Compound  Space group  System  Theory  Result
Ba2Y2Si4O13  C2/c, #15  -  ML-r2SCAN and HSE06  refractive index n 1.72
PdSnS3  C2/m  at 300 K  ML-r2SCAN+rVV10  heat-capacity-weighted anharmonic phonon linewidth as a percentage of frequency 0.87
NbON  Pmn2_1, #31  -  ML-r²SCAN  atomic volume 11.0 A^3/atom
Sc2SnSe  P2/m, #10  -  ML-r²SCAN  imaginary dielectric function ε2 (interband only) at 2 eV 14.9
ZnCr2GeO6  R3, #146  -  ML-r2SCAN+U  energy difference from the first conduction band to the next with the same spin 0.22 eV
Zr3Ti3Cu2O13  I4cm, #108  -  ML-r²SCAN  total infrared absorption intensity 31990 km/mol
Ir4ZnB4  P4_2/n, #86  -  ML-r²SCAN  (ρλ)_max (worst transport axis) 40.2 ×10⁻¹⁶ Ω m²
MnCoAl2  I4/mmm, #139  -  ML-r²SCAN  rms electron group velocity at EF 3.33 ×10⁵ m/s
CsAgMgS2  I-4m2  -  ML-r2SCAN + SOC  valence-band spin-splitting energy 0.07 meV
MgGeN2  P21/c  -  ML-r²SCAN  phonon free energy at 100 K 80.8 meV/atom
HfTa2Sn  P21/m  -  ML-r²SCAN  elastic modulus 136 GPa
TbPtSb  P3m1, #156  -  ML-r²SCAN  specific heat cv at 298 K 0.153 J/(g K)
Ru4Zr4In3  Pna2_1, #33  -  ML-r²SCAN  spectral reflectance R(λ) at 550 nm 52.1 %
NaMnScO3  R3m, #160  -  ML-r2SCAN+U  phonon free energy at 200 K 47.2 meV/atom
TlCoCl3  Imma  at 300 K  ML-r2SCAN+U+rVV10  median velocity of the phonons responsible for heat conduction 1.48 km/s
Y2Au3AgSn4  P-4m2  -  ML-r²SCAN  elastic modulus 52 GPa